None of the values below was calculated or measured; each is a machine-learned estimate of what the named method would yield. Some random noise has been added.

Next is a film of Cu(001) on ζ-Fe2N-type V2C(111) with C at a coverage of 2/3 ML at the interface (remark: not checked against measurements), where estimated r2SCAN puts the impurity-modified work of separation at 2.06 J/m².
Method: estimated r2SCAN; property: work of separation (relaxed, with the impurity staying on whichever surface gives the lower energy); structure: an interface holding N at 11.7 atoms per nm² between Mg(0001) and anti-rutile-type Ti2N(111) (remark: not checked against measurements); value: 1.4 J/m2.
Density functional theory with estimated HSE06 puts the defect-pair binding energy for the nearest-neighbour configuration of Ag substituting for Ge and one vanadium atom in place of a host Ge atom in Ge (Fd-3m) (remark: all defects neutral) at about 0.8 eV.
The estimated HSE06 number for the pairing energy (isolated neutral defects minus neutral pair, positive if bound) of a pair of adjacent defects in zinc-blende CdTe comprising one Mn atom in place of a host Cd atom and one Bi atom in place of a host Te atom is about 1.4 eV.
For Be(0001) in contact with Ti-ended TiB2(0001) (aluminium diboride structure) across an interface containing 0.21 ML of S (remark: not checked against measurements), the relaxed work of separation (impurity left on the energetically preferred surface) at the estimated r2SCAN level of theory is 0.52 J/m².
For reference, the estimated HSE06 binding energy for SiGe, ordered as zinc blende (the real alloy is random) with substitutional Se on the Si site sitting right next to Sr substituting for Si (remark: all defects neutral) is 1.66 eV.
The estimated r2SCAN result for the relaxed adhesion energy (work per area to split the interface, minimized over which surface keeps the impurity) of the Os(0001)-on-ZnO(10-10) (wurtzite structure) interface carrying F at a coverage of 0.88 ML (remark: not checked against measurements) is 0.8 J/m².
When TiSi(210) (FeB structure) coated with Bi(0001), with H impurities at 9.6e14 cm⁻² at the boundary (remark: not checked against measurements) is treated with estimated r2SCAN, the work of separation is about 0.3 J/m².
In estimated HSE06, the binding energy (cost of moving the two defects far apart, all species neutral) associated with zircon, ZrSiO4 with an extra Au atom between lattice sites sitting right next to S substituting for O is about 0.9 eV.
Question: For a single N atom replacing Ge at the boundary between Ge(111) and a film of NiSi (MnP type) (remark: an idealized interface), what is the energy of segregation (dopant at the optimal interface site minus dopant in the semiconductor) in estimated r2SCAN? Answer: -1.54 eV.
The estimated HSE06 functional places the neutral-state binding energy for the first-neighbour pair formed by an extra O atom between lattice sites and a single Cd atom replacing Si in silicon at 0.7 eV.
The table lists the estimated r2SCAN bulk-to-interface transfer energy (dopant energy at the best interface site minus that in the semiconductor) for one Ge atom in place of a host Si atom at the junction of V3B2 and Si(001) (remark: an idealized interface) as about -0.1 eV.
